# Machine-learning estimates for materials that may not exist

With ML-DFT (r2SCAN), we obtain for ScPd6Ga5 in Cmmm an interband ε_2 at 2 eV of 13.8.

With ML-DFT (r2SCAN), we obtain for Zr3PdP2 in Pnma, #62 an interband ε_2 at 2 eV of 18.9.

Calculations on NaAs2OsF6 in P21/c with ML-DFT (r2SCAN) yield a zero-point vibrational energy (ZPVE) of 46.2 meV/atom.

Calculations on Al3CdCu2Si2AsP6 in P21, #4 with ML-r²SCAN+rVV10 and r²SCAN yield a ν of the strongest IR band of 470 1/cm.

With ML-r²SCAN+rVV10, we obtain for Au(001) on TiC(001) (rock salt structure) an interface spacing of 2.20 angstrom.

With ML-DFT (r2SCAN), we obtain for PdCo in Pm-3m, #221 a 550 nm reflectance of 64.4 %.

With ML-DFT (r2SCAN), we obtain for La2O2Se in P-3m1 a Fröhlich α (holes) of 2.49.

Calculations on Na6TlTe4 in C2/c, #15 with ML-r²SCAN+rVV10 yield an interband ε_2 at 0.5 eV of 2.04.